Surrogate-model predictions

ML-r2SCAN+rVV10 run on CsCl-type LiTl(100) with an orthorhombic TiSi(110) overlayer finished: work of separation = 1.52 J/m²
ML-r2SCAN+rVV10 run on Fd-3m Ti2C(100) on Im-3m Cs(110) finished: work of separation = 0.58 J/m²
ML-r2SCAN+rVV10 run on trigonal SrZn2As2(10-11) with a monoclinic TiO(201) overlayer (remark: this method failed a lab check: work of separation) finished: work of separation = 1.69 J/m²
ML-r2SCAN+rVV10 run on cubic GaAs(100) with a cubic VN(100) overlayer (remark: this method failed a lab check: work of separation) finished: work of separation = 1.18 J/m²
ML-r2SCAN+rVV10 run on cubic Si(110) with a cubic Pd3Sn(100) overlayer (remark: this method failed a lab check: work of separation) finished: work of separation = 3.93 J/m²
ML-r2SCAN+rVV10 run on P-3m1 Ho2O2Se(01-11) on Pnma CuSbS2(100) finished: work of separation = 0.73 J/m²
ML-r2SCAN+rVV10 run on α-GaGeTe(0001) with a hexagonal ScB2(0001) overlayer (remark: this method failed a lab check: work of separation) finished: work of separation = 1.2 J/m²
ML-r2SCAN+rVV10 run on trigonal MgI2(0001) with a hexagonal WSe2(0001) overlayer finished: work of separation = 0.21 J/m²
ML-r2SCAN+rVV10 run on LaGaO3(100) (orthorhombic perovskite structure) with an Ir(111) overlayer (remark: this method failed a lab check: a work of adhesion's change between two substrates) finished: work of separation = 1.49 J/m²
ML-r2SCAN+rVV10 run on D03 LaMg3(111) with a fcc Ag(100) overlayer finished: work of separation = 1.96 J/m²
ML-r2SCAN+rVV10 run on Im-3m Nb(111) on P63/mmc Ho(10-11) finished: work of separation = 3.29 J/m²
ML-r2SCAN+rVV10 run on rhombohedral NdAlO3(10-11) with a trigonal MgO2H2(0001) overlayer finished: work of separation = 0.89 J/m²
ML-r2SCAN+rVV10 run on cubic YPt3(110) with a tetragonal Mo5Si3(110) overlayer finished: work of separation = 4.47 J/m²
ML-r2SCAN+rVV10 run on cubic Ba3SnO(111) with a hexagonal Zr5Si3(0001) overlayer finished: work of separation = 2.18 J/m²
ML-r2SCAN+rVV10 run on P63/mmc Zr(0001) on R-3 ZnPdF6(0001) (remark: this method failed a lab check: work of separation) finished: work of separation = 8.14 J/m²
ML-r2SCAN+rVV10 run on YSi(111) (CrB structure) with an AgMg(110) overlayer (remark: this method has passed no lab check, and failed one on pairs that react) finished: work of separation = 1.63 J/m²
ML-r2SCAN+rVV10 run on I41/amd WB(001) on P42/mnm Ti2N(110) finished: work of separation = 4.44 J/m²
ML-r2SCAN+rVV10 run on tetragonal Mo5Ge3(110) with a B2 TiRe(110) overlayer finished: work of separation = 4.9 J/m²
ML-r2SCAN+rVV10 run on P42/mnm RuO2(100) on I-42d CuPN2(101) (remark: this method failed a lab check: work of separation) finished: work of separation = 2.47 J/m²
ML-r2SCAN+rVV10 run on rhombohedral NaInS2(10-14) with a bcc W(110) overlayer (remark: this method failed a lab check: work of separation) finished: work of separation = 1.78 J/m²
ML-r2SCAN+rVV10 run on tetragonal Ba2Nb5O9(001) with a cubic YPt3(111) overlayer finished: work of separation = 1.82 J/m²
ML-r2SCAN+rVV10 run on hexagonal MgB2(10-11) with a tetragonal Hf3Si2(110) overlayer finished: work of separation = 3.95 J/m²
ML-r2SCAN+rVV10 run on monoclinic ZrS3(001) with an antifluorite Na2Te(110) overlayer finished: work of separation = 0.28 J/m²
ML-r2SCAN+rVV10 run on I41/amd Mo2N(001) on F-43m InAs(110) (remark: this method failed a lab check: work of separation) finished: work of separation = 1.49 J/m²